Surrogate-model predictions

surrogate r2SCAN predicts that interstitially diffusing Ag in charge state +2 in zircon, ZrSiO4 has a migration barrier of 0.27 eV.
ML-predicted HSE06 predicts that an interstitial C atom paired with the Fe interstitial at nearest-neighbour distance in c-Si has an association energy for C_i(0) + Fe_i(0) → C_i–Fe_i(0) of 1.5 eV.
estimated HSE06 predicts that F_As + V_As complex with charge +3 in In0.5Ga0.5As, with In and Ga in alternate (001) planes (the real alloy is mostly random) has a migration enthalpy of 2.24 eV.
ML-estimated HSE06 predicts that As on Si's site next to Fe on Si's site in α-quartz SiO2 has a binding energy evaluated at the conduction band's bottom of -0.56 eV.
ML-r2SCAN predicts that interstitial S atoms [-2] in ZrO2 (tetragonal) has an activation energy for migration of 1.27 eV.
ML-predicted HSE06 gives the nearest-neighbour pair of a single W atom replacing Hf and Al at a site normally held by Si in hafnon (HfSiO4) (remark: shallow levels aren't counted) a (-3/-4) level measured from the valence band maximum of 6.79 eV.
ML-predicted HSE06 predicts that F on the O site paired with a K atom occupying a Hf site in monoclinic HfO2 (space group P21/c) has a binding energy (attraction positive) for F_O(+1) + K_Hf(0) → F_O–K_Hf(+1) of 0.81 eV.
estimated HSE06 predicts that interstitial Ga beside Be substituting for Ga in hexagonal GaN (remark: shallow levels aren't counted) has a transition level below conduction band (+2/0) of 0.26 eV.
ML-HSE06 gives migration of interstitial Mo in BAs (space group F-43m) (zinc-blende, charge +2) a migration enthalpy of 2.46 eV.
surrogate r2SCAN predicts that the interstitial I atom, q = -1 in wurtzite BeO has an energy barrier for diffusion (excluding formation) of 2.03 eV.
ML-predicted HSE06 predicts that C on the Si sublattice adjacent to substitutional Sn on the Si site in zinc-blende SiGe (space group F-43m) (an ordered alloy) has a binding energy with the Fermi level at the conduction band's bottom of 0.15 eV.
surrogate r2SCAN gives Sb_int in charge state +1 in Al2O3 (space group R-3c) (corundum) a rate-limiting migration barrier of 2.19 eV.
ML-HSE06 predicts that C on Ga's site next to interstitial F in zinc-blende GaAs has an energy lowering upon pairing, C_Ga(+1) + F_i(+1) → C_Ga–F_i(+2) of 0.37 eV.
estimated HSE06 gives P on In's site next to Sn on In's site in bixbyite In2O3 (space group Ia-3) a binding energy of the neutral pair of 0.22 eV.
ML-predicted r2SCAN gives Si substituting Ga and migrating via a Ga vacancy carrying total charge +2 in zinc-blende GaSb a migration energy of 1.88 eV.
ML-predicted HSE06 predicts that F on S's site next to interstitial Co in 2H-WS2 (space group P63/mmc) has a binding energy (positive if they attract) (F_S(0) + Co_i(+1) → F_S–Co_i(+1)) of 0.21 eV.
estimated HSE06 gives Ge migration by the interstitial mechanism in TiO2 (space group P42/mnm) (rutile, charge +2) a hopping barrier for long-range diffusion of 0.86 eV.
surrogate HSE06 predicts that the nearest-neighbour pair of C on the O sublattice and a vacant Ge site in alpha-quartz GeO2 (remark: shallow levels aren't counted) has a +2/+1 level relative to the VBM of 2.72 eV.
ML-predicted HSE06 predicts that Cl on O's site next to P on N's site in sinoite (Si2N2O) (remark: shallow levels aren't counted) has a +2/+1 transition level relative to the CBM (downward) of 6.22 eV.
ML-estimated HSE06 gives substitutional O on the N site as a nearest neighbour of a single Zr atom replacing Al in wurtzite AlN a charge-conserving binding energy for O_N(+1) + Zr_Al(0) → O_N–Zr_Al(+1) of 0.37 eV.
ML-predicted HSE06 predicts that a complex of In on the Zn site and a C_i interstitial in wurtzite ZnO (space group P63mc) (remark: shallow levels aren't counted) has a transition level above valence band (+3/+2) of 0.44 eV.
ML-HSE06 predicts that the C-on-N substitution and S at a site normally held by N side by side in β-Si3N4 has an association energy for C_N(0) + S_N(+1) → C_N–S_N(+1) of 0.12 eV.
ML-predicted HSE06 gives an empty P lattice site with In at a site normally held by Ga as its nearest neighbour in zinc-blende GaP (space group F-43m) a binding energy of the complex formed via In_Ga(0) + v_P(-1) → In_Ga–v_P(-1) of 0.63 eV.
estimated r2SCAN gives As_Al–V_Al pair in Al (space group Fm-3m) (fcc) a long-range migration barrier of 0.87 eV.